Formula; Theory; Remark; Electron barrier from the first layer into the second [eV]
In0.625Al0.0625Ga0.3125Sb/InAs0.9375Sb0.0625 on AlP0.3125Sb0.6875(001); ML-HSE06 + SOC; this method failed a lab check; -0.80
NaTaO3/Ba0.5Pb0.5SnO3 interface, (001) orientation, at the in-plane lattice constant of LaGaO3; an ML model of a dielectric-dependent hybrid + SOC; this method failed a lab check; -0.67